These calculated values have been blurred a little, so none is exact.

Approximate HSE06 predicts the peak energy of the highest guest-atom jump for the Al–vacancy pair moving on the Ga sublattice in GaN (gallium nitride) (-3 charge state) to be about 1.8 eV.
Going by approximate r²SCAN, the migration barrier for 3D diffusion for Si migration by the interstitial mechanism in LaAlO3 (R-3c, rhombohedral, charge +4) (remark: r2SCAN's barrier changed by +0.31 eV from the smaller supercell to the larger, so it may not be converged in the cell's size) should be about 0.8 eV.
In the approximate r²SCAN description of the Ge/Si(110) heterojunction with Pb on an interfacial Ge or Si site (1.59 × 10¹⁴ atoms per square centimeter), the partition energy ΔE_part (in Ge relative to in Si) is -0.2 eV.
Next is 1L-h-BN on a copper(110) electrode, where approximate r2SCAN+rVV10 puts the work per unit area to rigidly separate the interface at 0.19 J/m^2.
Result for P hopping between interstitial positions in GaN (gallium nitride) (+3 charge state), approximate r²SCAN level, upper limit of the migration energy for three-dimensional diffusion: 1.35 eV.
